Values estimated by a neural network.

When K3LaF6 (space group P31) is calculated with ML-DFT (r2SCAN), the electron effective mass is 0.64 m_e.

When the Ba(110)/Y2O3(110) interface is calculated with ML-r2SCAN+rVV10 with HSE06 band edges, the electron barrier is 1.05 eV.

We ran ML-r2SCAN+rVV10 on melt-quenched amorphous aluminum hafnium oxynitride (Al0.94Hf0.06O1.396N0.089) (remark: a learned potential made the glass) and found that its formation energy is -3.13 eV/atom.

When CaYNiF7 (space group #4) is calculated with ML-hybrid DFT (HSE06), the estimated band gap is 6.65 eV.

When Ru at infinite dilution in bcc tantalum is calculated with ML-DFT (r2SCAN), the heat of solution from its element is -1.34 eV.

We ran ML-DFT (r2SCAN) on copper metasilicate (CuSiO3) (space group #148) and found that its hole mass is 11.4 m_e.

We ran ML-DFT (r2SCAN) on MoRu4Ga3 (space group #229) and found that its formation energy is -0.33 eV/atom.

When the (110) surface of MnSeCl8 (space group Cmcm) is calculated with ML-DFT (r2SCAN), the adsorption energy of NH3 by r2SCAN is -0.79 eV.

When NH4NaFeP2O7·3H2O (space group Cc) is calculated with ML-r2SCAN+U and HSE06, the electronic permittivity is 2.41.

We ran ML-r2SCAN+rVV10 with HSE06 band edges on a monoclinic HfSe3(10-1)/rhombohedral SrNiF6(10-10) stack and found that its valence offset (film less substrate) is 3.41 eV.

When the (011) surface of SbAsOSeS (space group P21) (from the bulk band edges) is calculated with ML-DFT (r2SCAN), the ionization potential is 5.68 eV.

When the junction between KNb0.25Sb0.75O3 and NaNbO3 on a (001) SrSnO3 substrate is calculated with an ML model of a dielectric-dependent hybrid+SOC (remark: this method failed a lab check), the electron barrier from the first layer into the second is 0.70 eV.